Learned estimates of DFT results for materials that may not exist (not first-principles results):

formula  space group  functional  result
monoclinic AgPt7Ge8O8S8  #8  ML-r²SCAN  clamped-ion permittivity ε∞ computed with the r2SCAN functional 10
CrNbMo2O8  Cmmm  ML-HSE06  electronic contribution to the dielectric constant 6.8
Ca4ZrHf3N8  Cmme  ML-r2SCANh  electronic contribution to the dielectric constant 7.6
triclinic MnAl31O48  #1  ML-r²SCAN  electronic contribution to the dielectric constant 3.3
BaMo(AsSe4)2  P-1  ML-HSE06  electronic contribution to the dielectric constant 8.0
TlGaF6  R-3  ML-r²SCAN  electronic contribution to the dielectric constant 2.6
monoclinic Mg(VO)2(PO4)2  #5  ML-PBEsol+U  electronic contribution to the dielectric constant 3.8
triclinic C5H5AuClNO  #2  ML-HSE06  electronic contribution to the dielectric constant 3.2
orthorhombic Nd3InTe6  #58  ML-r²SCAN  electronic contribution to the dielectric constant 12
hexagonal Pb3Fe10SnO20  #194  ML-HSE06  electronic contribution to the dielectric constant 5.3
orthorhombic Ag5PS4  #36  ML-r²SCAN  electronic contribution to the dielectric constant 8
rhombohedral SbAsTe3  #160  ML-r²SCAN  clamped-ion permittivity ε∞ computed with the r2SCAN functional 32